Surrogate-model predictions

| formula | method | remark | work of separation [J/m²] |
|---|---|---|---|
| tetragonal Pb2ZrTiO6(110) [perovskite (100)] grown on tetragonal InGaP2(001) [zincblende (100)] | ML-estimated r2SCAN+rVV10 | - | 1.32 |
| I4/mmm Mn2Au(103) on Pm-3m ZrRu(110) | ML-estimated r2SCAN+rVV10 | - | 3.43 |
| P-6m2 InSe(0001) on Fm-3m Rb2PtCl6(100) | ML-estimated r2SCAN+rVV10 | - | 0.14 |
| tetragonal Hf2Si(101) grown on hexagonal LaCu2(10-11) | ML-estimated r2SCAN+rVV10 | - | 2.71 |
| orthorhombic Ru5Si3(010) grown on hexagonal NbSe2(0001) | ML-estimated r2SCAN+rVV10 | - | 1.52 |
| tetragonal CuAu(110) grown on cubic GeTe(100) | ML-estimated r2SCAN+rVV10 | this method failed a lab check: work of separation | 1.43 |
| P63/mmc Mg(0001) on Fm-3m Pb(100) | ML-estimated r2SCAN+rVV10 | - | 1 |
| hexagonal ThNi2(10-10) grown on cubic AlP(110) | ML-estimated r2SCAN+rVV10 | this method failed a lab check: work of separation | 3.04 |
| orthorhombic Co2Si(100) grown on cubic PdGa(110) | ML-estimated r2SCAN+rVV10 | - | 3.71 |
| TiSi2(001) [Fddd] grown on orthorhombic BeSiN2(100) | ML-estimated r2SCAN+rVV10 | this method failed a lab check: work of separation | 2.68 |
| I41md NbP(101) on Pnma Ni2Si(001) | ML-estimated r2SCAN+rVV10 | - | 3.42 |
| La(001) deposited on Mo2B(101) (CuAl2 type) | ML-estimated r2SCAN+rVV10 | this method has passed no lab check, and failed one on pairs that react | 3.23 |
| orthorhombic IrGe(011) grown on tetragonal NbRu(110) | ML-estimated r2SCAN+rVV10 | - | 4.1 |
| tetragonal Pd4S(110) grown on hexagonal HfB2(11-20) | ML-estimated r2SCAN+rVV10 | - | 4.73 |
| hexagonal Ti(10-10) grown on tetragonal CoGa3(100) | ML-estimated r2SCAN+rVV10 | - | 3.88 |
| Co(0001) deposited on TiAl-terminated Ti3AlC(001) (antiperovskite type) | ML-estimated r2SCAN+rVV10 | this method has passed no lab check, and failed one on pairs that react | 3.69 |